Machine-learning estimates, not calculations

At the surrogate r²SCAN+rVV10 level, Ag(111) (Fm-3m)/Mo3B2(201) (P4/mbm) shows a work of separation (WoS) of 2.6 J/m².

According to surrogate r²SCAN+rVV10, LaSe(100) (Fm-3m)/KGa3(112) (I-4m2) (remark: this method failed a lab check: work of separation) has a work of separation (WoS) of 1.1 J/m².

According to surrogate r²SCAN+rVV10, YMg(100) (Pm-3m)/CaMoO4(001) (I41/a) (remark: this method failed a lab check: work of separation) has a work of separation (WoS) of 3.5 J/m².

According to surrogate r²SCAN+rVV10, Pt(111) (Fm-3m)/BaTiF6(10-10) (R-3m) (remark: this method failed a lab check: work of separation) has a work of separation (WoS) of 0.4 J/m².

According to surrogate r²SCAN+rVV10, Cmcm ScGe(001) on C2/c Ta6S(10-1) has a work of separation (WoS) of 2.7 J/m².

According to surrogate r²SCAN+rVV10, Fe(110) (Im-3m)/ZrSi2(001) (Cmcm) has a work of separation (WoS) of 3.8 J/m².

At the surrogate r²SCAN+rVV10 level, Pm-3m AuZn(110) on P21/m HfSe3(001) (remark: this method failed a lab check: work of separation) shows a work of separation (WoS) of 0.7 J/m².

At the surrogate r²SCAN+rVV10 level, Ti2AlC(0001) (P63/mmc)/Ru(10-10) (P63/mmc) shows a work of separation (WoS) of 5.8 J/m².

According to surrogate r²SCAN+rVV10, TaP(101) (I41md)/Ti2GaN(10-10) (P63/mmc) has a work of separation (WoS) of 2 J/m².

At the surrogate r²SCAN+rVV10 level, Fm-3m GeTe(100) on F-43m LuNiSb(100) shows a work of separation (WoS) of 1.9 J/m².

According to surrogate r²SCAN+rVV10, Nb2C(100) (Pnma)/NiGe(101) (Pnma) has a work of separation (WoS) of 3.5 J/m².

At the surrogate r²SCAN+rVV10 level, Pm-3m SrMg(111) on Pm-3m TiRu(110) shows a work of separation (WoS) of 2.3 J/m².